Values estimated by a neural network for possibly hypothetical materials (not simulated directly):

Formula, Symmetry, System, Functional, Remark, Result
tetragonal Sc2CoIr6Ru2Rh4, I4mm, -, ML-DFT (r2SCAN), -, plasma frequency 4.21 eV
"F-43m ZnSe(110) on Cmcm MgTi2O5(001), fit 2", -, -, ML-r2SCAN+rVV10, this method failed a lab check, work of separation 0.52 J/m²
interface of MgSe with CdS1−xSex (x = 0.4375) (substrate: InP(001)), -, -, ML-HSE06 + spin-orbit coupling, this method failed a lab check, hole barrier from the first layer into the second -0.57 eV
triclinic CsPuNpV2O10, P-1, -, ML-DFT (r2SCAN), -, bulk modulus 40.3 GPa
hexagonal PdPt5Sn2, P63/mmc, -, ML-DFT (r2SCAN), -, formation energy -0.35 eV/atom
amorphous BeZrO3 on ML WS2, -, -, ML-r2SCAN with hybrid band edges, a learned potential made the glass; this method failed a lab check, electron barrier 2.01 eV
glassy Ni–Ta (74 at.% Ni and 26 at.% Ta), -, -, ML-DFT (r2SCAN), a learned potential made the glass; the modulus is about 15% above a fully relaxed glass's, Young's modulus 146 GPa
hexagonal CaNi4In6, P-6m2, -, ML-DFT (r2SCAN), -, plasma frequency 4.58 eV
cubic KH(100) on top of rhombohedral SrZrN2(10-14), -, -, ML-r2SCAN+rVV10 with HSE06 band edges, -, valence offset (film less substrate) -2.12 eV
amorphous In28Se48S24, -, -, ML-r2SCAN+rVV10, a learned potential made the glass, formation energy -0.38 eV/atom
hexagonal strontium chlorovanadate, P63/m, -, ML-DFT (r2SCAN), -, formation energy -3.16 eV/atom
monoclinic BaAgScSe3, P21/m, Mg substitutional on Sc (Mg_Sc), ML-hybrid DFT (HSE06), further charges may be stable, transition level above valence band (0/-1) 0.03 eV
tetragonal indium metal, I41/amd, isolated Ti impurity, ML-DFT (r2SCAN), -, heat of solution from its element 0.37 eV
rhombohedral CdTlAs, R-3m, -, ML-DFT (r2SCAN), -, bulk modulus 31.4 GPa
Au3Cu on Si(111), -, -, ML-r2SCAN with HSE06 band edges, this method failed a lab check, electron barrier 0.74 eV
orthorhombic Ba20Ca10AgSn2, Cmc21, -, ML-DFT (r2SCAN), without LO-TO splitting, highest zone-center phonon 164 cm-1
monoclinic Ba2SiP2, P21/c, -, ML-DFT (r2SCAN), -, bulk modulus 42.5 GPa
InGa3N4, P3m1, -, "ML-r2SCAN, quasi-harmonic to first order", -, mean linear thermal expansion at 300 K by r2SCAN 3.9 10⁻⁶/K
"tetragonal CuInSe2(110) on top of cubic CsF(110), coincidence cell 3", -, -, ML-r2SCAN+rVV10 with HSE06 band edges, -, valence offset (film less substrate) 3.68 eV
triclinic Ba2Mg2Al6TeO12, P-1, -, ML-PBE0, -, static dielectric constant 10.5
tetragonal Li2US4, I4/mmm, -, ML-DFT (r2SCAN), -, predicted band gap 0.51 eV
tetragonal LaPdSiH, P4/nmm, -, ML-DFT (r2SCAN), without LO-TO splitting, highest zone-center phonon 950 cm-1
tetragonal Nb5Ge3B, I4/mcm, -, ML-DFT (r2SCAN), -, predicted band gap 0.00 eV
Bi0.71Si0.29Ox glass, -, -, ML-r2SCAN with HSE06's shift, a learned potential made the glass; this method failed a lab check, predicted Tauc gap 3.61 eV
monoclinic Cd2ZnS3, Cc, "antisite Zn on the S sublattice (Zn_S), at the chemical potential limit most favorable to the defect", ML-r2SCAN with HSE06 band edges, further charges may be stable, formation energy with Fermi level in mid gap 1.87 eV
monoclinic lithium aluminum nitride, P21/c, "interstitial H (H_i), at the chemical potential limit most favorable to the defect", ML-r2SCAN with HSE06 band edges, further charges may be stable, formation energy with Fermi level in mid gap 1.48 eV
Cd2ZnTe3, Cmc21, interstitial Te, ML-r2SCAN+rVV10 with HSE06 band edges, further charges may be stable, transition level above valence band (+1/0) 0.29 eV
(10-1)-oriented monoclinic Li10Au3Zn4GaAl2Ge10 surface, C2, -, ML-DFT (r2SCAN), -, ionization potential 3.78 eV
triclinic Sr14H28N2O12Zn, P-1, -, ML-r2SCAN+rVV10, -, electron effective mass 0.92 m_e
amorphous Zr68Hf24Ge8 oxide, -, -, ML-r2SCAN+rVV10, a learned potential made the glass, Young's modulus 137 GPa
K dissolved in Pt at 450 K, -, -, ML-DFT (r2SCAN), -, free energy of segregation to grain boundaries -1.35 eV
tetragonal YCoCrO4, P4mm, 300 K, ML-r2SCAN+U, -, isotopically pure lattice thermal conductivity 7.4 W/(m K)